Estimated by a model fitted to DFT

{"compound": "film of AlB2-type YSi₂ (101̄0) on SrPd₂ (100)", "method": "ML-predicted r²SCAN+rVV10", "work of interfacial separation [J m-2]": 3}
{"compound": "P63/mmc NbSe2(0001) on P6/mmm BaAg5(10-10)", "method": "ML-predicted r²SCAN+rVV10", "work of interfacial separation [J m-2]": 1.6}